At the ML-r²SCAN with HSE06 band edges level, Hf4CuSi4 on InGaAs2(110) (remark: this method failed a lab check) shows an electron barrier height of -0.16 eV.

According to ML-r²SCAN with HSE06 band edges, CoIn2 on Si(001) (remark: this method failed a lab check) has an electron barrier height of 0.56 eV.

According to ML-r²SCAN with HSE06 band edges, a Ru₂Si/β-Ga₂O₃(100) Schottky junction (remark: this method failed a lab check) has an electron barrier height of 0.42 eV.

According to ML-r²SCAN with HSE06 band edges, a Nb₂Se₃/Si(111) Schottky junction (remark: this method failed a lab check) has an electron barrier height of 0.44 eV.

According to ML-r²SCAN with HSE06 band edges, a Pd₃Sn/BAs(001) Schottky junction (remark: this method failed a lab check) has an electron barrier height of 1.44 eV.

At the ML-r²SCAN with HSE06 band edges level, a TaNi₂Ga/Ge(110) Schottky junction (remark: this method failed a lab check) shows an electron barrier height of 0.48 eV.

At the ML-r²SCAN with HSE06 band edges level, PdH on GaP(110) (remark: this method failed a lab check) shows an electron barrier height of 1.30 eV.

At the ML-r²SCAN with HSE06 band edges level, a Cr₃Si/4H-SiC(000-1) Schottky junction (remark: this method failed a lab check) shows an electron barrier height of 1.34 eV.

According to ML-r²SCAN with HSE06 band edges, a TiCu/BP(110) Schottky junction (remark: this method failed a lab check) has an electron barrier height of 1.16 eV.

According to ML-r²SCAN with HSE06 band edges, Ti3AlC2 on GaN(0001) (remark: this method failed a lab check) has an electron barrier height of 1.28 eV.

At the ML-r²SCAN with HSE06 band edges level, a TiGe₂/AlGaN₂(10-10) Schottky junction (remark: this method failed a lab check) shows an electron barrier height of 1.33 eV.

According to ML-r²SCAN with HSE06 band edges, a Nb₃Os/GaN(10-10) Schottky junction (remark: this method failed a lab check) has an electron barrier height of 0.78 eV.

At the ML-r²SCAN with HSE06 band edges level, a MoSi₂/Ge(110) Schottky junction (remark: this method failed a lab check) shows an electron barrier height of 0.58 eV.

According to ML-r²SCAN with HSE06 band edges, a ZrGe₂/ZnO(0001) Schottky junction (remark: this method failed a lab check) has an electron barrier height of -0.88 eV.

According to ML-r²SCAN with HSE06 band edges, an YB₁₂/Ge(110) Schottky junction (remark: this method failed a lab check) has an electron barrier height of 0.47 eV.

At the ML-r²SCAN with HSE06 band edges level, a ScNi₂/6H-SiC(0001) Schottky junction (remark: this method failed a lab check) shows an electron barrier height of 1.16 eV.